Q: What does ML-HSE06 hybrid DFT give for CoMoTeO$_{6}$ (space group P2$_{1}$2$_{1}$2, no. 18)?
A: The electronic permittivity is 4.46.

Task: estimate the ML-r2SCAN meta-GGA result for SrY$_{2}$Ti$_{2}$SiO$_{10}$ (space group P2$_{1}$/c, no. 14).
Answer: electronic permittivity by r2SCAN 4.16

Q: What does ML-r2SCAN meta-GGA give for KNaSiF6 (space group Pna21)?
A: The electronic permittivity by r2SCAN is 1.86.

Task: estimate the ML-r2SCAN meta-GGA result for Tl$_{6}$UO$_{12}$ (space group R$\bar{3}$, no. 148).
Answer: electronic permittivity 6.52

Task: estimate the ML-r2SCAN meta-GGA result for NaCaTeO$_{4}$ (space group P4$_{1}$22, no. 91).
Answer: electronic permittivity by r2SCAN 3.43

Task: estimate the ML-r2SCAN and r2SCAN+rVV10 result for C$_{9}$H$_{6}$IN (space group P2$_{1}$/c, no. 14).
Answer: electronic permittivity 3.43

Task: estimate the ML-r2SCAN meta-GGA result for Ba$_{2}$Sr$_{6}$CaZn$_{3}$Sb$_{8}$ (space group C2, no. 5).
Answer: electronic permittivity by r2SCAN 10.1

Task: estimate the ML-PBEsol+U result for V7Se8 (space group P-1).
Answer: electronic permittivity 16.6

Task: estimate the ML-r2SCAN meta-GGA result for CoAsS$_{4}$ (space group Cmcm, no. 63).
Answer: electronic permittivity 10.3

Task: estimate the ML-r2SCAN meta-GGA result for K2ZnTiSeS3 (space group Cm).
Answer: electronic permittivity by r2SCAN 4.60

Task: estimate the ML-r2SCAN+U and HSE06 result for MnFe$_{6}$Ni$_{2}$Sn$_{2}$O$_{13}$ (space group Pc, no. 7).
Answer: electronic permittivity 4.98

Task: estimate the ML-r2SCAN+U and HSE06 result for Mg3(PO4)2 (space group P21/c).
Answer: electronic permittivity 2.41

Q: What does ML-HSE06 hybrid DFT give for BiAlO3 (space group Pbam)?
A: The electronic permittivity is 5.31.

Q: What does ML-r2SCAN meta-GGA give for NaOH (space group P2$_{1}$/c, no. 14)?
A: The electronic permittivity is 2.28.

Q: What does ML-r2SCAN meta-GGA give for BaAg$_{4}$S$_{3}$ (space group Cmcm, no. 63)?
A: The electronic permittivity by r2SCAN is 7.69.

Q: What does ML-r2SCAN meta-GGA give for Ca$_{2}$CeThAs$_{4}$ (space group P2/m, no. 10)?
A: The electronic permittivity by r2SCAN is 13.8.

Q: What does ML-r2SCAN meta-GGA give for CsRb$_{3}$Lu$_{4}$O$_{8}$ (space group R$\bar{3}$m, no. 166)?
A: The electronic permittivity is 3.64.

Q: What does ML-HSE06 hybrid DFT give for Ca2Mn2Bi3SbO12 (space group P4/mmm)?
A: The electronic permittivity is 5.06.

Task: estimate the ML-r2SCAN meta-GGA result for La(CO$_{2}$)Cl (space group P2$_{1}$/m, no. 11).
Answer: electronic permittivity 3.60

Q: What does ML-r2SCAN+U and HSE06 give for Ti3V2O11 (space group C2)?
A: The electronic permittivity is 5.27.

Task: estimate the ML-HSE06 hybrid DFT result for Rb$_{2}$PtBr$_{6}$ (space group Fm$\bar{3}$m, no. 225).
Answer: electronic permittivity 3.75

Q: What does ML-r2SCAN meta-GGA give for Tl$_{3}$In$_{3}$N$_{2}$O$_{2}$F$_{20}$ (space group P6$_{3}$, no. 173)?
A: The electronic permittivity by r2SCAN is 2.38.

Q: What does ML-r2SCAN meta-GGA give for Cs9As2PO12 (space group Imm2)?
A: The electronic permittivity is 2.73.

Task: estimate the ML-r2SCAN meta-GGA result for Ba$_{24}$Cr$_{7}$WO$_{48}$ (space group Cm, no. 8).
Answer: electronic permittivity by r2SCAN 3.99

Task: estimate the ML-HSE06 hybrid DFT result for LaBN$_{2}$ (space group P$\bar{1}$, no. 2).
Answer: electronic permittivity 5.72

Q: What does ML-r2SCAN meta-GGA give for LiInZrPoSe$_{6}$ (space group C2, no. 5)?
A: The electronic permittivity by r2SCAN is 10.3.

Q: What does ML-HSE06 hybrid DFT give for Na18B2W3N14 (space group P42/nmc)?
A: The electronic permittivity is 3.58.

Q: What does ML-r2SCAN meta-GGA give for CdZnS$_{4}$ (space group P2$_{1}$/c, no. 14)?
A: The electronic permittivity is 6.55.

Q: What does ML-r2SCAN0 give for Na$_{14}$Gd$_{13}$F$_{53}$ (space group P1, no. 1)?
A: The electronic permittivity is 2.09.

Q: What does ML-r2SCAN meta-GGA give for RaSc$_{2}$O$_{4}$ (space group C2/c, no. 15)?
A: The electronic permittivity is 4.10.

Task: estimate the ML-HSE06 hybrid DFT result for Sb$_{2}$SSe$_{4}$ (space group P2$_{1}$/c, no. 14).
Answer: electronic permittivity 9.1

Task: estimate the ML-HSE06 hybrid DFT result for Ca4Hf8MgZn3O24 (space group P2).
Answer: electronic permittivity 3.73